Estimates for ideal, clean interfaces

Pmmn Cu3Sn(100) on Pm-3m NbRh3(110) by ML-predicted r2SCAN+rVV10 => W_sep 3.4 J m⁻²
film of NaCl-type TbAs (100) on B1 MgO (100) by ML-predicted r2SCAN+rVV10 (remark: this method failed a lab check: work of separation) => W_sep 0.6 J m⁻²
film of cubic YNiBi (100) on monoclinic HfO2 (11-1) by ML-predicted r2SCAN+rVV10 => W_sep 1.3 J m⁻²
film of chalcopyrite CuAlTe2 (110) on cubic Na2Se (110) by ML-predicted r2SCAN+rVV10 => W_sep 0.5 J m⁻²
film of trigonal PtS2 (0001) on cubic PbS (100) by ML-predicted r2SCAN+rVV10 => W_sep 0.4 J m⁻²
film of trigonal V6C5 (0001) on hexagonal perovskite Ba5Ta4O15 (0001) by ML-predicted r2SCAN+rVV10 (remark: this method failed a lab check: work of separation) => W_sep 0.5 J m⁻²
Cmcm YSi(111) on P-3m1 Pr2O3(0001) by ML-predicted r2SCAN+rVV10 (remark: this method failed a lab check: work of separation) => W_sep 1.3 J m⁻²
film of face-centered cubic Pd (111) on tetragonal Na2HgO2 (110) by ML-predicted r2SCAN+rVV10 (remark: this method failed a lab check: work of separation) => W_sep 1.2 J m⁻²
film of monoclinic Al2O3 (100) on orthorhombic KAs (001) by ML-predicted r2SCAN+rVV10 => W_sep 0.4 J m⁻²
film of monoclinic MoO2 (100) on trigonal BaMg2Bi2 (0001) by ML-predicted r2SCAN+rVV10 (remark: this method failed a lab check: work of separation) => W_sep 1.1 J m⁻²
interface between Zn (0001) and B-terminated AlB2 (0001) by ML-predicted r2SCAN+rVV10 (remark: this method has passed no lab check, and failed one on pairs that react) => W_sep 1.5 J m⁻²
film of β-Co (110) on cubic Nb3Al2C (110) by ML-predicted r2SCAN+rVV10 => W_sep 4.2 J m⁻²
film of cubic LaCd (110) on chalcopyrite CuInTe2 (110) by ML-predicted r2SCAN+rVV10 (remark: this method failed a lab check: work of separation) => W_sep 1.5 J m⁻²
film of CrSi2-type TaGe2 (10-11) on orthorhombic YGe (001) by ML-predicted r2SCAN+rVV10 => W_sep 2 J m⁻²
film of orthorhombic Ca2Ge (011) on β-BaCu4S3 (010) by ML-predicted r2SCAN+rVV10 => W_sep 1.1 J m⁻²
Pmmn Cu3Sn(100) on P63/mmc Zn(0001) by ML-predicted r2SCAN+rVV10 => W_sep 1.6 J m⁻²
film of bct Pa (110) on orthorhombic PdGe (011) by ML-predicted r2SCAN+rVV10 => W_sep 3.2 J m⁻²
Mo(110) on YTaO4(−111) (M′-fergusonite structure) by ML-predicted r2SCAN+rVV10 (remark: this method failed a lab check: a work of adhesion's change between two substrates) => W_sep 1.7 J m⁻²
I4/mcm Ta2Si(211) on Pm-3m KMnF3(111) by ML-predicted r2SCAN+rVV10 (remark: this method failed a lab check: work of separation) => W_sep 1.8 J m⁻²
Ag(001) on LaGaO3(100) (orthorhombic perovskite structure) by ML-predicted r2SCAN+rVV10 (remark: this method failed a lab check: a work of adhesion's change between two substrates) => W_sep 0.9 J m⁻²
film of monoclinic Nb2O5 (100) on cubic Ba2MgWO6 (111) by ML-predicted r2SCAN+rVV10 => W_sep 1.3 J m⁻²
film of hexagonal Ti (0001) on tetragonal Nb5Si3 (101) by ML-predicted r2SCAN+rVV10 => W_sep 4.5 J m⁻²
interface between Zn (0001) and YVO4 (100) by ML-predicted r2SCAN+rVV10 (remark: this method failed a lab check: a work of adhesion's change between two substrates) => W_sep 0.5 J m⁻²
film of monoclinic CoGe (001) on trigonal PtSe2 (0001) by ML-predicted r2SCAN+rVV10 => W_sep 1.4 J m⁻²